# Approximate values from a learned model for known or invented materials

Q: What does ML-r²SCAN give for Cu2TeCl2 (R3)?
A: The r2SCAN-calculated gap in the absence of spin-orbit effects is 0.4 eV.

Q: What does ML-r²SCAN give for Rb2KAgSe2 (Pnnm)?
A: The r2SCAN-calculated gap in the absence of spin-orbit effects is 1.9 eV.

Q: What does ML-r²SCAN give for Cs2NaTiOF5 (I4mm)?
A: The r2SCAN-calculated gap in the absence of spin-orbit effects is 4.5 eV.

Q: What does ML-r²SCAN give for KTe2HI9Cl (Pm)?
A: The r2SCAN-calculated gap in the absence of spin-orbit effects is 1.3 eV.

Q: What does ML-r²SCAN give for SrCuNiAs2O8 (Cc)?
A: The r2SCAN-calculated gap in the absence of spin-orbit effects is 1.3 eV.

Task: estimate the ML-r²SCAN result for NaBa3Gd3Si6O20 (Ama2).
Answer: r2SCAN-calculated gap in the absence of spin-orbit effects 4.9 eV

Q: What does ML-r²SCAN give for Ca12As4H8PdN2 (P1)?
A: The r2SCAN-calculated gap in the absence of spin-orbit effects is 0.9 eV.

Q: What does ML-r²SCAN give for CaSn3Te4 (Cmmm)?
A: The r2SCAN-calculated gap in the absence of spin-orbit effects is 0.2 eV.

Task: estimate the ML-r²SCAN result for KLiTeCl6 (R-3m).
Answer: r2SCAN-calculated gap in the absence of spin-orbit effects 3.3 eV

Q: What does ML-r²SCAN give for C9H24Cl2N2O (R-3m)?
A: The r2SCAN-calculated gap in the absence of spin-orbit effects is 6.0 eV.

Task: estimate the ML-r²SCAN result for BaAc2PtO5 (P4/mbm).
Answer: r2SCAN-calculated gap in the absence of spin-orbit effects 2.7 eV

Q: What does ML-r²SCAN give for YMnPO (R-3m)?
A: The r2SCAN-calculated gap in the absence of spin-orbit effects is 1.0 eV.

Q: What does ML-r²SCAN give for Rb2NaAg3F12 (I-4)?
A: The r2SCAN-calculated gap in the absence of spin-orbit effects is 2.0 eV.

Task: estimate the ML-r²SCAN result for NaNiPaSe3 (Cmcm).
Answer: r2SCAN-calculated gap in the absence of spin-orbit effects 0.6 eV

Task: estimate the ML-r²SCAN result for C6H4Cl3CsN2O3 (P21/m).
Answer: r2SCAN-calculated gap in the absence of spin-orbit effects 3.7 eV

Task: estimate the ML-r²SCAN result for K3La2YS6 (C2/m).
Answer: r2SCAN-calculated gap in the absence of spin-orbit effects 2.9 eV

Task: estimate the ML-r²SCAN result for SrGeV2O8 (P-3).
Answer: r2SCAN-calculated gap in the absence of spin-orbit effects 3.6 eV

Task: estimate the ML-r²SCAN result for CsFr2As (Fm-3m).
Answer: r2SCAN-calculated gap in the absence of spin-orbit effects 0.6 eV

Task: estimate the ML-r²SCAN result for HfZr3Bi3SbO12 (R-3).
Answer: r2SCAN-calculated gap in the absence of spin-orbit effects 1.4 eV

Q: What does ML-r²SCAN give for YbZnCl5 (P-1)?
A: The r2SCAN-calculated gap in the absence of spin-orbit effects is 0.7 eV.

Task: estimate the ML-r²SCAN result for Cs4CrF7 (C2/m).
Answer: r2SCAN-calculated gap in the absence of spin-orbit effects 3.6 eV

Q: What does ML-r²SCAN give for Rb2NaPbOF5 (I4mm)?
A: The r2SCAN-calculated gap in the absence of spin-orbit effects is 2.2 eV.

Task: estimate the ML-r²SCAN result for SrY2PdO6 (P21/c).
Answer: r2SCAN-calculated gap in the absence of spin-orbit effects 2.1 eV

Task: estimate the ML-r²SCAN result for SrZnSnAs2 (Cmc21).
Answer: r2SCAN-calculated gap in the absence of spin-orbit effects 0.8 eV

Task: estimate the ML-r²SCAN result for Sr2Na2O5 (Ima2).
Answer: r2SCAN-calculated gap in the absence of spin-orbit effects 2.8 eV

Task: estimate the ML-r²SCAN result for RbZn2CrF8 (R-3m).
Answer: r2SCAN-calculated gap in the absence of spin-orbit effects 3.4 eV

Task: estimate the ML-r²SCAN result for MgBa4F10 (I4/mmm).
Answer: r2SCAN-calculated gap in the absence of spin-orbit effects 6.9 eV

Task: estimate the ML-r²SCAN result for C6H22N4O16P4Co4 (P-1).
Answer: r2SCAN-calculated gap in the absence of spin-orbit effects 2.3 eV

Q: What does ML-r²SCAN give for NCs4Al(CS3)(SCs)2 (Pnma)?
A: The r2SCAN-calculated gap in the absence of spin-orbit effects is 3.0 eV.

Task: estimate the ML-r²SCAN result for C3H9Br3As2 (P21).
Answer: r2SCAN-calculated gap in the absence of spin-orbit effects 2.6 eV

Task: estimate the ML-r²SCAN result for Ba2TbSbO6 (C2/m) (remark: 4f levels left out).
Answer: r2SCAN-calculated gap in the absence of spin-orbit effects 4.8 eV

Q: What does ML-r²SCAN give for Mn4Cd2Cl2O3F4 (P21/c)?
A: The r2SCAN-calculated gap in the absence of spin-orbit effects is 1.6 eV.